Surrogate-model predictions

zinc-blende CdTe, Ti_i with charge +3
functional: ML-estimated HSE06
migration enthalpy: 1.08 eV

fcc Cu, Cl_Cu + V_Cu complex
functional: ML-r2SCAN
hopping barrier for long-range diffusion: 0.76 eV